Compound, Symmetry, Functional, Result
CaRh2Ba2, No. 129, ML-DFT (r2SCAN), absorptive part of the interband relative permittivity at 2 eV 15.3
AlTaO4, I41/amd, "ML-HSE06, of the electrons alone, at long wavelengths", real part of the refractive index 2.00
Sr9Ca3CoSb14Au2, No. 15, ML-r²SCAN+rVV10, elastic modulus 62 GPa
WNb2Ga8, No. 12, ML-DFT (r2SCAN), figure of merit ρ_0λ 32.1 ×10⁻¹⁶ Ω m²